ML-r²SCAN with HSE06 band edges gives S vacancy in Tm3ScS6 in C2/m (in the growth that favours it most) (remark: further charges may be stable) an energy of defect formation with the Fermi level at the gap centre of 0.8 eV.